{"compound": "Cr3Si2GeTe3O24", "space_group": "P-1", "method": "ML-r2SCAN+rVV10", "K0 [GPa]": 45.6}
{"compound": "Ca₆Ge₃N₁₂Si₂Sn", "space_group": "#9", "method": "ML-r²SCAN", "K0 [GPa]": 124}
{"compound": "ordered Zr₀.₇₅Ti₀.₂₅C", "space_group": "#166", "method": "ML-r²SCAN", "K0 [GPa]": 235}
{"compound": "ordered CsLiPSe₃", "space_group": "#12", "method": "ML-r²SCAN", "K0 [GPa]": 14.2}
{"compound": "AlGeZr₂", "space_group": "#38", "method": "ML-LDA", "K0 [GPa]": 133}
{"compound": "H₂O₃Sn", "space_group": "#62", "method": "ML-r2SCAN+rVV10", "K0 [GPa]": 79}
{"compound": "Hf₂In₃Ti₃", "space_group": "#71", "method": "ML-r²SCAN", "K0 [GPa]": 102}
{"compound": "Bi₇Li₃Se₁₂", "space_group": "#12", "method": "ML-r²SCAN", "K0 [GPa]": 32.5}
{"compound": "BaIn₆Ir₂Ni₃", "space_group": "#139", "method": "ML-r²SCAN", "K0 [GPa]": 94}
{"compound": "GeIr", "space_group": "Cmcm", "method": "ML-r²SCAN", "K0 [GPa]": 196}
{"compound": "C12H13N3O2S", "space_group": "P-1", "method": "ML-r2SCAN+rVV10", "K0 [GPa]": 13.2}
{"compound": "Ga₃RuTm", "space_group": "#221", "method": "ML-r²SCAN", "K0 [GPa]": 127}
{"compound": "Cu₂Mo₄Sr₃", "space_group": "#12", "method": "ML-r²SCAN", "K0 [GPa]": 54}
{"compound": "AgAl₂₇As₁₈Cu₈Se₁₈", "space_group": "#115", "method": "ML-r²SCAN", "K0 [GPa]": 73}
{"compound": "NiRhScZn", "space_group": "#123", "method": "ML-r²SCAN", "K0 [GPa]": 154}
{"compound": "TlSbSe2", "space_group": "P21/m", "method": "ML-r2SCAN+rVV10", "K0 [GPa]": 28.7}